Estimates from a network trained on simulations (not simulated directly)

A native S interstitial in Li$_{3}$Zn$_{5}$InS$_{8}$ [I$\bar{4}$] (defect formation energy minimized over growth conditions) was studied in ML-r2SCAN with HSE06 band edges (remark: further charges may be stable), where its formation energy (E$_{F}$ = E$_{g}$/2) equals 1.89 eV.

the (211) Sr$_{2}$V$_{2}$O$_{5}$ surface [P4/mmm] was studied in ML-RPBE, where its E$_{ads}$(C) from RPBE equals 3.02 eV.

Within ML-r2SCAN, the (010) Sc$_{3}$Cu$_{2}$Si$_{4}$ surface [C2/m] is found to have a work function Φ of 4.21 eV.

Within ML-r2SCAN+rVV10, cubic Pd$_{16}$S$_{7}$(110) on D03 LaMg$_{3}$(110) (remark: this method failed a lab check) is found to have a separation work of 3.26 J m⁻².

Within ML-r2SCAN, the (11$\bar{2}$1) Sc$_{6}$Ga$_{2}$Al surface [P$\bar{6}$2m] is found to have a surface formation energy of 1.34 J m⁻².

Within ML-r2SCAN, the (213) ordered Mg$_{0.2}$Zn$_{0.8}$S surface [I$\bar{4}$] is found to have an ionisation energy of 6.39 eV.

Within an ML model of a dielectric-dependent hybrid with spin–orbit coupling, the PbSn$_{0.25}$Zr$_{0.75}$O$_{3}$–LaScO$_{3}$ heterointerface, pseudomorphic on SrSnO$_{3}$(001) (remark: this method failed a lab check) is found to have an E$_{v}$(first layer) - E$_{v}$(second layer) of 0.76 eV.

an amorphous SiO$_{2}$–HfO$_{2}$ dielectric stack whose thorium oxide interlayer contains 10.9×10¹⁴ cations per square centimetre was studied in ML-r2SCAN (remark: a learned potential made the glass; this method failed a lab check; the HfO2 is largely crystalline), where its change in threshold voltage equals -0.413 V.